Machine-learning estimates, not calculations

| Crystal | Theory | Remark | Result |
|---|---|---|---|
| GeO2 (110) [P42/mnm] on a SnTe (110) [Fm-3m] substrate | estimated r²SCAN+rVV10 | - | interface separation energy 0.71 J m-2 |
| Ca (001) in contact with B-terminated Ta2B (001) | estimated r²SCAN+rVV10 | this method has passed no lab check, and failed one on pairs that react | work of interfacial separation per unit area 2.33 J m-2 |